Surrogate-model predictions

With ML-predicted HSE06 hybrid DFT, we obtain for the Y(Hf)–Na(i) pair in ferroelectric orthorhombic HfO2 an association energy (neutral pair from neutral constituents, energy released on pairing) of 5.37 eV. Calculations on Ti on Zn's site next to Ti on Zn's site in InGaZnO4 (P2/m) (an ordered alloy) with ML-HSE06 hybrid DFT yield an association energy (Ti(Zn) (q = +2) + Ti(Zn) (q = +2) ⇌ (Ti(Zn)–Ti(Zn)) (q = +4), energy released on pairing) of -0.99 eV. With ML-predicted HSE06 hybrid DFT, we obtain for the Cl(i)–H(i) pair in hexagonal BN an association energy (Fermi level at the valence band maximum, energy released on pairing) of -0.58 eV. Calculations on the Se(O)–Zr(Ga) pair in β-Ga2O3 with ML-estimated HSE06 hybrid DFT yield an association energy (Se(O) (q = +2) + Zr(Ga) (q = +1) ⇌ (Se(O)–Zr(Ga)) (q = +3), energy released on pairing) of -0.96 eV. With surrogate HSE06 hybrid DFT, we obtain for interstitial Bi (Bi(i)) diffusion in corundum Al2O3 (R-3c, no. 167) (-1 charge state) a migration barrier of 1.27 eV. Calculations on the Re(Al)–Zn(Al) pair in AlN with ML-predicted HSE06 hybrid DFT (remark: shallow levels aren't counted) yield a (−/2−) thermodynamic transition level above the valence band edge of 5.1 eV. Calculations on the V(C)–Li(i) pair in 4H-SiC (P63mc, no. 186) with surrogate HSE06 hybrid DFT yield an association energy (V(C) (q = +1) + Li(i) (q = +1) ⇌ (V(C)–Li(i)) (q = +2), energy released on pairing) of 0.8 eV. With ML-predicted HSE06 hybrid DFT, we obtain for the Sn(Ga)–C(i) pair in GaN (remark: shallow levels aren't counted) a (3+/2+) thermodynamic transition level above the valence band edge of 0.64 eV. Calculations on Nb migration by the interstitial mechanism in C (Fd-3m) (diamond-cubic, charge 0) with ML-predicted HSE06 hybrid DFT yield a migration barrier of 2.91 eV. Calculations on the Ga(O)–K(i) pair in zircon-type ZrSiO4 with surrogate HSE06 hybrid DFT yield an association energy (Ga(O) (q = -2) + K(i) (q = 0) ⇌ (Ga(O)–K(i)) (q = -2), energy released on pairing) of 1.17 eV. With ML-HSE06 hybrid DFT, we obtain for the Cr(i)–Ni(i) pair in Si an association energy (neutral pair from neutral constituents, energy released on pairing) of 0.3 eV. Calculations on interstitial Pd (Pd(i)) diffusion in hexagonal La2O3 (P-3m1, no. 164) (+3 charge state) with estimated r2SCAN meta-GGA yield a migration barrier of 1.26 eV. Calculations on the Ba(In)–Co(i) pair in c-In2O3 with surrogate HSE06 hybrid DFT yield an association energy (neutral pair from neutral constituents, energy released on pairing) of 2.42 eV. Calculations on the Mg(Ge)–Zr(Ge) pair in tetragonal GeO2 with surrogate HSE06 hybrid DFT yield an association energy (Mg(Ge) (q = -2) + Zr(Ge) (q = 0) ⇌ (Mg(Ge)–Zr(Ge)) (q = -2), energy released on pairing) of 0.15 eV. With surrogate HSE06 hybrid DFT, we obtain for the Si(Ga)–Fe(i) pair in GaAs an association energy (Si(Ga) (q = +1) + Fe(i) (q = 0) ⇌ (Si(Ga)–Fe(i)) (q = +1), energy released on pairing) of 0.08 eV. With estimated HSE06 hybrid DFT, we obtain for the Al(Zr)–Li(i) pair in ordered Hf0.5Zr0.5O2 (Pc, no. 7) (ordered alloy phase) (remark: shallow levels aren't counted) a (+/0) thermodynamic transition level above the valence band edge of 0.71 eV. Calculations on the Mo(Zr)–Si(O) pair in m-ZrO2 with estimated HSE06 hybrid DFT yield an association energy (Fermi level in the middle of the gap, energy released on pairing) of 0.53 eV. Calculations on the V(Ca)–N(i) pair in CaF2 (Fm-3m, no. 225) with surrogate HSE06 hybrid DFT yield an association energy (V(Ca) (q = -1) + N(i) (q = +2) ⇌ (V(Ca)–N(i)) (q = +1), energy released on pairing) of 3.72 eV. With estimated HSE06 hybrid DFT, we obtain for Sr on Y's site next to interstitial F in cubic Y2O3 (Ia-3) (remark: shallow levels aren't counted) a (0/−) thermodynamic transition level above the valence band edge of 1.07 eV. Calculations on the B(Ge)–F(i) pair in Ge with ML-predicted HSE06 hybrid DFT (remark: shallow levels aren't counted) yield a (0/2−) thermodynamic transition level above the valence band edge of 0.58 eV. With surrogate HSE06 hybrid DFT, we obtain for Al on B's site next to F on As's site in cubic BAs (F-43m) an association energy (Fermi level in the middle of the gap, energy released on pairing) of 1.59 eV. With ML-HSE06 hybrid DFT, we obtain for the F(Se)–K(i) pair in 2H-WSe2 an association energy (neutral pair from neutral constituents, energy released on pairing) of 0.8 eV. Calculations on Hf migration by the interstitial mechanism in WS2 (P63/mmc) (bulk 2H, charge +2) with ML-estimated HSE06 hybrid DFT yield a migration barrier of 1.63 eV. With surrogate HSE06 hybrid DFT, we obtain for the Cl(O)–V(La) pair in rhombohedral perovskite LaAlO3 (remark: shallow levels aren't counted) a (+/0) thermodynamic transition level above the valence band edge of 0.4 eV.